compound & space group & system & functional & remark & result \\
\hline
amorphous GeSiAsTeSe (atomic ratio Ge:Si:As:Te:Se = 12:15:23:42:8) & - & - & ML-HSE06 hybrid DFT & a learned potential made the glass & estimated bandgap energy with band tails omitted 1.58 eV \\
AlSb$_{0.4375}$P$_{0.5625}$/InP heterostructure on InP(110) & - & - & ML-HSE06 + SOC & this method failed a lab check & valence band discontinuity ΔE$_v$ (positive if higher in AlP$_{0.5625}$Sb$_{0.4375}$) 0.36 eV \\
Ga19Sb15P4 & R3 & (3-2-12) surface, from the bulk band edges & ML-r2SCAN meta-GGA & - & valence band maximum below the vacuum level 4.73 eV \\
trirutile ZnSb$_2$O$_6$ (100)/monoclinic HfZrO$_4$ (001) [ferroelectric hafnia (100)] heterointerface & - & - & ML-r2SCAN+rVV10 with HSE06 band edges & - & valence band discontinuity ΔE$_v$ (positive if higher in ZnSb$_2$O$_6$) -0.28 eV \\
amorphous GaGeAsTeSe (atomic ratio Ga:Ge:As:Te:Se = 23:27:17:17:16) & - & - & ML-r2SCAN+D3 & a learned potential made the glass & formation energy per atom -0.16 eV per atom \\
Ba3Sr3HgO7 & P-1 & - & ML-DD-RSH-CAM with spin-orbit coupling & - & estimated E$_g$ 4.46 eV \\
Cu$_2$LiPSe$_4$ & I-42m & Mg$_{Cu}$, in the growth that favours it most & ML-r2SCAN with HSE06 band edges & further charges may be stable & defect formation energy E^f for a mid-gap Fermi level 1.01 eV \\
Cs3NaCu2Pd9 & P-3m1 & - & ML-HSE06 hybrid DFT & - & estimated E$_g$ 0.00 eV \\
Sc2InN2 & I4/mmm & - & ML-r2SCAN meta-GGA & - & average linear thermal expansion coefficient at 300 K 10.4 ppm/°C \\
Cu$_3$Au (111) bonded to Ta$_2$Si (112) & - & - & ML-r2SCAN+rVV10 & this method failed a lab check & interfacial work of separation 3.41 J/m^2 \\
a-Ga$_{0.8}$La$_{0.2}$O$_{1.5}$/InP & - & - & ML-r2SCAN with hybrid band edges & a learned potential made the glass; this method failed a lab check & ΔE$_c$ (barrier for electrons) 1.11 eV \\
Ti$_3$Ca$_9$Si$_3$H$_6$Se$_2$F$_8$ & P3m1 & - & ML-r2SCAN meta-GGA & - & ε(0) 20.2 \\
CuCaF$_4$ & Cmc2$_1$ & (010) face, from the bulk band edges & ML-HSE06 hybrid DFT & - & valence band maximum below the vacuum level 8.77 eV \\
Sm3In6Sn5 & Immm & (010) surface & ML-r2SCAN meta-GGA & - & surface energy γ 0.60 J/m^2 \\
ZnRb$_4$P$_2$ & R-3m & - & ML-r2SCAN+rVV10 & - & compression modulus 17.1 GPa \\
orthorhombic Cu$_2$SnTe$_3$ (010)/cubic ScPtSb (110) interface & - & - & ML-r2SCAN+rVV10 with HSE06 band edges & this method failed a lab check & Φ$_{Bn}$ 0.96 eV \\
CaFeO2 & Pna21 & (100) surface & ML-r2SCAN meta-GGA & - & valence band maximum below the vacuum level 2.70 eV \\
Fm-3m SrSe(100) on F-43m ScNiBi(110) & - & - & ML-r2SCAN+rVV10 with HSE06 band edges & - & valence band discontinuity ΔE$_v$ (positive if higher in SrSe) -2.60 eV \\
tungsten sulfide selenide & Pc & tungsten vacancy diffusion, ion charge: 2, path: the easiest & ML-HSE06 on a learned potential's paths & - & barrier height for migration 2.34 eV \\
crystalline OsRh in contact with a-Al$_2$O$_3$ & - & - & ML-r2SCAN meta-GGA & a learned potential made the glass & unrelaxed work of adhesion 1.32 J/m^2 \\
GaBiS$_3$ & Pnma & - & ML-r2SCAN meta-GGA & - & average electron effective mass 0.50 m₀ \\
Sr3InAs3 & Pnma & - & ML-HSE06 hybrid DFT & - & estimated E$_g$ 1.12 eV \\
CaSrSi & Pnma & Fe$_{Si}$ & ML-r2SCAN with HSE06 band edges & further charges may be stable & (+/0) charge transition level above the VBM 0.45 eV \\
NaLaRh2O6 & Pmn21 & - & ML-r2SCAN meta-GGA & - & formation enthalpy -1.77 eV per atom \\